crystal, symmetry, system, method, result
K2NaAcIn2S6, R-3m, "Ac vacancy migration, ion charge: 1, path: the easiest", ML-r²SCAN on a learned potential's paths, migration energy ΔE_m 1.5 eV
RbKZn2Sb2, P-3m1, -, ML-r²SCAN+rVV10, electron effective mass m* 0.22 m₀